Surrogate-model predictions:

We ran ML-r2SCAN meta-GGA on Ag₂AuZn₄ (No. 65) and found that its room-temperature resistivity is 9.6 μΩ-cm. When Ba0.5Pb0.5TiO3/KTaO3 on Ba0.5Pb0.5TiO3(001) is calculated with an ML model of a dielectric-dependent hybrid + spin-orbit coupling (remark: this method failed a lab check), the conduction band lineup (KTaO₃ measured from Ba₀.₅Pb₀.₅TiO₃) is 0.23 eV. We ran ML-r2SCAN meta-GGA on RaSrNi₂O₂Se₂ (No. 156) and found that its shear elastic modulus is 26.0 GPa. We ran ML-HSE06 hybrid DFT on Mg₉Ti₁₃Mn₃GeRu₇ (No. 44) and found that its estimated electronic band gap is 0.00 eV. We ran ML-r2SCAN meta-GGA on the BiRe/ZrO₂ interface (remark: a learned potential made the glass; this method failed a lab check) and found that its effective work function is 4.29 eV. When Hf₄Mg₉Ni₃O₂₀ (No. 4) is calculated with ML-r2SCAN meta-GGA, the total (electronic + ionic) dielectric constant is 12.7. When amorphous In76Sn16Ga8 oxide is calculated with ML-r2SCAN+rVV10 (remark: a learned potential made the glass), the density is 6.74 g/cm3. We ran ML-r2SCAN meta-GGA on La₂Cu₄Ga₅ (No. 69) and found that its ΔE_f is -0.43 eV atom⁻¹. We ran ML-r2SCAN with hybrid band edges on Hf₀.₆Nb₀.₄O₂.₂/Ge (remark: a learned potential made the glass; this method failed a lab check) and found that its ΔE_c (Hf₀.₆Nb₀.₄O₂.₂ minus Ge) is 1.68 eV. We ran ML-HSE06 hybrid DFT on Ca₄GeP₄ (No. 218) and found that its estimated electronic band gap is 1.62 eV. When Mg₃V₃As₂PO₁₅ (No. 2) is calculated with ML-r2SCAN+U and HSE06, the total (electronic + ionic) dielectric constant is 11.4. We ran ML-r2SCAN meta-GGA on Ra₄CeIr₂S₁₂ (No. 166) and found that its ΔE_f is -1.48 eV atom⁻¹. When Ag₂RhInS₄ (No. 111) is calculated with ML-r2SCAN meta-GGA, the conduction-band effective mass is 0.48 m_0. When melt-quenched amorphous Si₀.₈₂Y₀.₁₈OxNy (N/(N+O) = 0.19) is calculated with ML-r2SCAN meta-GGA (remark: a learned potential made the glass), the formation energy is -2.65 eV atom⁻¹. When MgVAs₂O₇ (No. 14) is calculated with ML-r2SCAN+U, the effective mass of a hole (m*_h) is 14.3 m_0. When HgSb₃Te₆As₃ (No. 70) is calculated with ML-r2SCAN meta-GGA, the estimated electronic band gap is 0.00 eV. When Pm-3m NdB6(111) on I-42d CuPN2(101) is calculated with ML-r2SCAN+rVV10 with HSE06 band edges (remark: this method failed a lab check; 4f levels left out), the electron injection barrier is 1.95 eV. We ran ML-r2SCAN+rVV10 on the GeSe(100)/Hf(10-11) interface (remark: this method failed a lab check) and found that its interface separation energy is 2.72 J/m^2. When La₈Co₃Pd₂ (No. 12) is calculated with ML-r2SCAN meta-GGA, the shear elastic modulus is 11.0 GPa. When Fm-3m Pt(110) on I4/mmm Dy2O2Te(101) is calculated with ML-r2SCAN+rVV10 with HSE06 band edges (remark: this method failed a lab check; 4f levels left out), the electron injection barrier is 1.06 eV. We ran ML-r2SCAN+rVV10 on amorphous Zr49Hf29Ti17La5 oxide (remark: a learned potential made the glass) and found that its Young's modulus is 135 GPa. When the Pb₂ZrTiO₆(110) [perovskite (100)]/InGaAs₂(100) [zincblende (110)] interface is calculated with ML-r2SCAN+rVV10 (remark: this method failed a lab check), the interface separation energy is 0.73 J/m^2. When Si5Ni3SnRh2Au2 (R3m) is calculated with ML-r2SCAN meta-GGA, the shear elastic modulus is 48.8 GPa. When a neutral Mn vacancy in HfZrMnPt (F-43m) (Mn-rich) is calculated with ML-r2SCAN meta-GGA, the formation energy E_f is 0.32 eV.